# Output of a DFT surrogate for materials that may not exist

Compound; Space group; Case; Theory; Result
Cs3BeHg3Br11; R3m; -; ML-r²SCAN+rVV10; effective mass of a hole (m*h) 2.1 m₀
CuZnAlSe3; Cm, No. 8; -; ML-r2SCAN meta-GGA; effective mass of a hole (m*h) 0.7 m₀
La5Zr4O15; P21/c, No. 14; -; ML-r²SCAN+U; effective mass of a hole (m*h) 4 m₀
TlSiAsSe2S2; R-3m, No. 166; -; ML-r²SCAN+rVV10; effective mass of a hole (m*h) 0.9 m₀
Tl2Cd2ZnS4; Fmmm, No. 69; -; ML-r²SCAN+rVV10; effective mass of a hole (m*h) 0.7 m₀
Ag2TlGdF8; P2/m; -; ML-r2SCAN meta-GGA; effective mass of a hole (m*h) 9 m₀
Si6B39AsP3; P1; -; ML-r2SCAN meta-GGA; effective mass of a hole (m*h) 1.2 m₀
Sr3Al2As4; Cmm2, No. 35; -; ML-r2SCAN meta-GGA; effective mass of a hole (m*h) 0.6 m₀
Ag3HgSbO4; P1; carriers: holes; ML-HSE06 with spin-orbit coupling where it matters, averaged at 300 K, over all directions; average hole effective mass (HSE06) 1.2 m₀
Cs3GaSnBr2Cl6; C2/m, No. 12; -; ML-r²SCAN+rVV10; effective mass of a hole (m*h) 0.9 m₀
TiNbV2O9I; P4/n, No. 85; -; ML-r²SCAN+rVV10; effective mass of a hole (m*h) 2.0 m₀
Mg2AlAsN4; I-4, No. 82; -; ML-r²SCAN+rVV10; effective mass of a hole (m*h) 1.8 m₀